Values estimated by a neural network for real and hypothetical materials (not calculations).

Calculations on CdSn2GeTeMo2O16 in P-1 with ML-r²SCAN yield a stiffness coefficient c12 of 74 GPa.

Calculations on cubic HfRhNiZn in No. 216 with ML-r²SCAN yield a stiffness coefficient c12 of 178 GPa.

With ML-r²SCAN, we obtain for rhombohedral ThPd2In in No. 166 a stiffness coefficient c12 of 102 GPa.

Calculations on Yb3Cd8Co4PdAu2 in R-3m with ML-r²SCAN yield a stiffness coefficient c12 of 61 GPa.

Calculations on rhombohedral CaYAl4O8 in No. 160 with ML-r²SCAN yield a stiffness coefficient c12 of 126 GPa.

Calculations on cubic K4RaU3O12 in No. 229 with ML-r²SCAN yield a stiffness coefficient c12 of 50 GPa.

With ML-r²SCAN, we obtain for YCrS3 in Pnma a stiffness coefficient c12 of 60 GPa.

With ML-r²SCAN+rVV10, we obtain for tetragonal Ba8Sb5Se in No. 82 a stiffness coefficient c12 of 14 GPa.

Calculations on rhombohedral Sr3Ag2Co7 in No. 166 with ML-r²SCAN yield a stiffness coefficient c12 of 54 GPa.

Calculations on orthorhombic LaScO3 in No. 62 with ML-r²SCAN yield a stiffness coefficient c12 of 112 GPa.

Calculations on trigonal CaAcPuO6 in No. 163 with ML-r²SCAN+U yield a stiffness coefficient c12 of 96 GPa.

With ML-r²SCAN+rVV10, we obtain for monoclinic CsTlSnSe3 in No. 12 a stiffness coefficient c12 of 11 GPa.

With ML-r²SCAN, we obtain for orthorhombic HgCu(AsO4)(OH) in No. 62 a stiffness coefficient c12 of 46 GPa.

Calculations on cubic La6Zn23Sb in No. 225 with ML-r²SCAN yield a stiffness coefficient c12 of 55 GPa.

Calculations on hexagonal La3Rh2AgIn3 in No. 189 with ML-r²SCAN yield a stiffness coefficient c12 of 58 GPa.

Calculations on trigonal LaF2Ni5 in No. 157 with ML-r²SCAN yield a stiffness coefficient c12 of 78 GPa.